{"formula": "Mg2(HF2)(PF6)F2", "sg": "P-1", "xc": "ML-r²SCAN and r²SCAN+rVV10", "highest polar longitudinal frequency [cm-1]": 2901}
{"formula": "BeCdSn2As4", "sg": "#82", "xc": "ML-DFT (r2SCAN)", "highest polar longitudinal frequency [cm-1]": 474}
{"formula": "ZnGaCu13O3F25", "sg": "P21/c", "xc": "ML-r²SCAN+U and HSE06", "highest polar longitudinal frequency [cm-1]": 692}
{"formula": "Ba2Cd3Re5O15", "sg": "P21/m", "xc": "ML-r²SCAN+U and HSE06", "highest polar longitudinal frequency [cm-1]": 815}
{"formula": "Mn2FeRuO6", "sg": "R3", "xc": "ML-r²SCAN+U and HSE06", "highest polar longitudinal frequency [cm-1]": 673}
{"formula": "PrMgTaN2O5", "sg": "#186", "xc": "ML-DFT (r2SCAN)", "highest polar longitudinal frequency [cm-1]": 1499}
{"formula": "CdGaSbS", "sg": "#160", "xc": "ML-DFT (r2SCAN)", "highest polar longitudinal frequency [cm-1]": 326}
{"formula": "ScGaIn2S6", "sg": "#5", "xc": "ML-r²SCAN+rVV10 and r²SCAN", "highest polar longitudinal frequency [cm-1]": 408}
{"formula": "SrAsSe3", "sg": "P21/c", "xc": "ML-r²SCAN+rVV10 and r²SCAN", "highest polar longitudinal frequency [cm-1]": 311}
{"formula": "AuCrP2Se6", "sg": "#5", "xc": "ML-r²SCAN+rVV10 and PBEsol+U", "highest polar longitudinal frequency [cm-1]": 482}
{"formula": "Sr4SbAsO", "sg": "#107", "xc": "ML-r²SCAN+rVV10 and r²SCAN", "highest polar longitudinal frequency [cm-1]": 371}
{"formula": "Cs2Y3", "sg": "#69", "xc": "ML-r²SCAN and r²SCAN+rVV10", "highest polar longitudinal frequency [cm-1]": 175}
{"formula": "HfAs2O6F2", "sg": "#164", "xc": "ML-r²SCAN and r²SCAN+rVV10", "highest polar longitudinal frequency [cm-1]": 1038}
{"formula": "SrBi2H12", "sg": "#2", "xc": "ML-r²SCAN and r²SCAN+rVV10", "highest polar longitudinal frequency [cm-1]": 2532}
{"formula": "Mg2AsP3O8", "sg": "Fd-3m", "xc": "ML-DFT (r2SCAN)", "highest polar longitudinal frequency [cm-1]": 1091}
{"formula": "RaGe4O9", "sg": "#62", "xc": "ML-DFT (r2SCAN)", "highest polar longitudinal frequency [cm-1]": 906}